ML-RPBE predicts that the (111) Fe7 Ti1 surface in No. 225 has a RPBE ΔE_ads(*Cl) of -1.79 eV.
ML-RPBE gives the (110) Si1 Ta1 Ti2 surface in No. 63 a RPBE ΔE_ads(*C) of 0.91 eV.